ML estimates for possibly hypothetical materials (not simulated directly).

compound & space group & theory & shear modulus μ [GPa] \\
\hline
Cu₃F₉Ni₂O₆ & P4̄m2 & ML-r2SCAN+rVV10 & 27.6 \\
F₄Fr₂Mg & C2/c & ML-r²SCAN & 15.0 \\
AsBi₂Nb₃Zr & Pm & ML-r2SCAN+D4 & 56 \\
FeIn₂Si₂ & C2/m & ML-r²SCAN & 28.5 \\
RhSTb & Pca2₁ & ML-r2SCAN+rVV10 & 48.6 \\
N₆Sc₂Zr₃ & C2/m & ML-r²SCAN & 132 \\
La2ScZrN4 & Imma & ML-r²SCAN & 105 \\
FeLiPd₂ & Fm3̄m & ML-GGA-PBEsol & 40.5 \\
BH₃Mg₂O₃Zn & R3m & ML-r²SCAN & 32.9 \\
Ag₂Al₇CuY₂ & R3̄m & ML-r²SCAN & 62 \\
LaFeCuIn & P-43n & ML-r²SCAN & 25.4 \\
Au₄Hf₅Ru & P4/mmm & ML-r²SCAN & 42.7 \\